Surrogate-model predictions

We ran ML-estimated HSE06 on Ta on Hf's site next to W on Hf's site in monoclinic HfO2 (P21/c) and found that its binding energy (positive if they attract) (between neutral defects) is 0.11 eV.
We ran estimated HSE06 on Si on the C sublattice and one Cr atom in an interstitial position on neighbouring sites in 4H-SiC (P63mc) and found that its binding energy with the Fermi level at mid-gap is 0.71 eV.
We ran surrogate HSE06 on the Sn_Ga-Na_i pair in wurtzite GaN and found that its neutral complex dissociation energy is -0.21 eV.
When interstitial Cu next to interstitial K in α-Al2O3 (R-3c) is calculated with surrogate HSE06, the complex binding energy for total charge +2 is -0.13 eV.
We ran ML-estimated HSE06 on Sc substituting for Zr and Si substituting for O side by side in monoclinic ZrO2 and found that its binding energy associated with Sc_Zr(-1) + Si_O(+4) → Sc_Zr–Si_O(+3) is 1.58 eV.
We ran ML-predicted HSE06 on the Mn_Al-Nb_Al complex in wurtzite AlN and found that its binding energy associated with Mn_Al(-1) + Nb_Al(0) → Mn_Al–Nb_Al(-1) is 0.4 eV.
When interstitial Fe immediately neighbouring interstitial Co in silicon is calculated with estimated HSE06 (remark: shallow levels aren't counted), the (+1/0) level measured from the valence band maximum is 1.02 eV.
We ran ML-estimated HSE06 on Mo substituting for Ga paired with a H_i interstitial in β-Ga2O3 and found that its neutral complex dissociation energy is 0.1 eV.